Estimates from a network trained on simulations for materials that may not exist (not simulated directly)

| Crystal | Symmetry | System | Method | Remark | Result |
|---|---|---|---|---|---|
| Cd2Sn2SbAs3 | C2 | - | ML-r²SCAN | - | isotope-pure κph at T = 300 K, averaged over directions (BTE, r2SCAN) 6 W/(m·K) |
| Ba2AmSO6 | P4/mmm | - | ML-HSE | - | estimated energy band gap 1.1 eV |
| tetragonal CdAs2(110) covered by fcc Au(111) | - | - | ML-r2SCAN+rVV10 with HSE06 band edges | this method failed a lab check | electron Schottky barrier 0.3 eV |
| Zr4Sb7Se17 | P3 | - | ML-r2SCAN+D4 | - | E_f -0.8 eV per atom |
| Bi2GeO5 | Cmc2_1 | C_O defect | ML-r2SCAN with HSE06 band edges | further charges may be stable | transition level ε(-1/0) measured from the VBM 2.2 eV |
| KTa0.75Nb0.25O3/Sr0.5Ca0.5Zr0.5Hf0.5O3 on LaScO3(001) | - | - | an ML model of a dielectric-dependent hybrid + SOC | this method failed a lab check | valence-band offset (KTa0.75Nb0.25O3 minus Sr0.5Ca0.5Zr0.5Hf0.5O3) 0.5 eV |
| orthorhombic ZnSiN2(100) covered by cubic GaP(100) | - | - | ML-r2SCAN+rVV10 with HSE06 band edges | - | valence-band offset (GaP minus ZnSiN2) 1.3 eV |
| Re4CN | P-6m2 | - | ML-HSE | - | estimated energy band gap 0.0 eV |